Estimated by a model fitted to DFT

ML-estimated HSE06 gives C on O's site next to S on O's site in α-quartz GeO2 (P3121) a pairing energy for n-type limit, E<sub>F</sub> = E<sub>c</sub> (energy released on pairing) of 1.06 eV.
surrogate HSE06 gives the C<sub>i</sub>-In<sub>Ge</sub> associate in diamond-cubic germanium (#227) a pairing energy for In<sub>Ge</sub>′ + C<sub>i</sub><sup>•</sup> ⇌ (In<sub>Ge</sub>–C<sub>i</sub>)<sup>×</sup> (energy released on pairing) of 0.76 eV.
estimated HSE06 gives P on Al's site next to interstitial Cu in α-Al2O3 (R-3c) (remark: shallow levels aren't counted) a (+3/+1) transition level below the conduction band of 4.04 eV.
ML-estimated HSE06 predicts that Ru on C's site next to interstitial C in C (Fd-3m) (remark: shallow levels aren't counted) has a (+2/+1) double donor level below the conduction band of 4.86 eV.